monoclinic HfZrO₄(001) [ferroelectric hafnia (100)] with a tetragonal BaO₂(110) overlayer | ML-r2SCAN+rVV10 with HSE06 band edges | valence-band offset (BaO₂ minus HfZrO₄): 1.36 eV
TiO₂(100) [P4₂/mnm] with an orthorhombic InSbS₃(001) overlayer, lattice match 2 | ML-r2SCAN+rVV10 with HSE06 band edges | valence-band offset (InSbS₃ minus TiO₂): 1.61 eV
cubic Ge(110) with a cubic CaS(100) overlayer, lattice match 2 | ML-r2SCAN+rVV10 with HSE06 band edges | valence-band offset (CaS minus Ge): -2.17 eV
rhombohedral RbHoSe₂(10-11) with a rhombohedral Ge₄As₂Te₇(0001) overlayer | ML-r2SCAN+rVV10 with HSE06 band edges (remark: 4f levels left out) | valence-band offset (Ge₄As₂Te₇ minus RbHoSe₂): 0.86 eV
cubic PtP₂(110) with an orthorhombic BaZnF₄(010) overlayer | ML-r2SCAN+rVV10 with HSE06 band edges | valence-band offset (BaZnF₄ minus PtP₂): -4.16 eV
cubic Cs₂SnCl₆(110) with a cubic CaO(100) overlayer | ML-r2SCAN+rVV10 with HSE06 band edges | valence-band offset (CaO minus Cs₂SnCl₆): 2.76 eV
trigonal TeO₂(01-11) with a B2 TlCl(110) overlayer | ML-r2SCAN+rVV10 with HSE06 band edges | valence-band offset (TlCl minus TeO₂): 0.97 eV
tetragonal La₂O₂Te(101) with a monoclinic Zn₂V₂O₇(021) overlayer | ML-r2SCAN+rVV10 with HSE06 band edges | valence-band offset (Zn₂V₂O₇ minus La₂O₂Te): -3.24 eV
tetragonal TmOI(001) with a TiO₂(101) [I4₁/amd] overlayer | ML-r2SCAN+rVV10 with HSE06 band edges (remark: 4f levels left out) | valence-band offset (TiO₂ minus TmOI): -1.99 eV
rhombohedral LaAlO₃(0001) with a cubic KCl(100) overlayer | ML-r2SCAN+rVV10 with HSE06 band edges | valence-band offset (KCl minus LaAlO₃): -0.34 eV
trigonal CaMg₂As₂(0001) with a tetragonal CuAlSe₂(110) overlayer | ML-r2SCAN+rVV10 with HSE06 band edges | valence-band offset (CuAlSe₂ minus CaMg₂As₂): -0.48 eV
monoclinic ScNbO₄(010) with a rhombohedral Ga₂O₃(0001) overlayer | ML-r2SCAN+rVV10 with HSE06 band edges | valence-band offset (Ga₂O₃ minus ScNbO₄): 0.49 eV
hexagonal Na₃As(10-11) with a cubic Mg₂Ge(111) overlayer, lattice match 3 | ML-r2SCAN+rVV10 with HSE06 band edges | valence-band offset (Mg₂Ge minus Na₃As): 0.87 eV
sodalite-type Ca₄Al₆O₁₃(100) with a tetragonal Ba₂ZnN₂(101) overlayer | ML-r2SCAN+rVV10 with HSE06 band edges | valence-band offset (Ba₂ZnN₂ minus Ca₄Al₆O₁₃): 3.58 eV
P4/nmm Bi2OS2(001) on F-43m AlSb(110) | ML-r2SCAN+rVV10 with HSE06 band edges | valence-band offset (Bi₂OS₂ minus AlSb): -0.98 eV
SiC(100) [F-43m] with a trigonal Te(10-10) overlayer, lattice match 2 | ML-r2SCAN+rVV10 with HSE06 band edges | valence-band offset (Te minus SiC): 1.95 eV
cubic BaZrO₃(100) with a yellow TlI(001) overlayer | ML-r2SCAN+rVV10 with HSE06 band edges | valence-band offset (TlI minus BaZrO₃): 1.53 eV
cubic ZnAl₂O₄(100) with a tetragonal Ga₂Te₅(101) overlayer | ML-r2SCAN+rVV10 with HSE06 band edges | valence-band offset (Ga₂Te₅ minus ZnAl₂O₄): 3.22 eV
monoclinic LuNbO₄(110) with a monoclinic InTaO₄(010) overlayer | ML-r2SCAN+rVV10 with HSE06 band edges | valence-band offset (InTaO₄ minus LuNbO₄): -0.51 eV
I41/a SrAu2O4(112) on Pnma Ca2Ge(001) | ML-r2SCAN+rVV10 with HSE06 band edges | valence-band offset (SrAu₂O₄ minus Ca₂Ge): -2.06 eV
cubic Rb₂S(110) with an orthorhombic Bi₂SiO₅(110) overlayer | ML-r2SCAN+rVV10 with HSE06 band edges | valence-band offset (Bi₂SiO₅ minus Rb₂S): -1.42 eV
cubic PbS(100) with a wurtzite-stannite Cu₂ZnSiS₄(010) overlayer | ML-r2SCAN+rVV10 with HSE06 band edges | valence-band offset (Cu₂ZnSiS₄ minus PbS): -0.82 eV
tetragonal SnO₂(110) with a tetragonal CuGaSe₂(110) overlayer, lattice match 3 | ML-r2SCAN+rVV10 with HSE06 band edges | valence-band offset (CuGaSe₂ minus SnO₂): 2.76 eV
B1 KI(110) with a rhombohedral Bi₂Te₂Se(0001) overlayer | ML-r2SCAN+rVV10 with HSE06 band edges | valence-band offset (Bi₂Te₂Se minus KI): 0.87 eV